Surrogate-model predictions

We ran ML-estimated hybrid DFT (HSE06) on a complex of the Cu interstitial and an O interstitial (Cuᵢ–Oᵢ) in monoclinic HfO₂ [P2₁/c] (remark: shallow levels aren't counted) and found that its trap depth Ec − Et (0/-1) is 2.73 eV.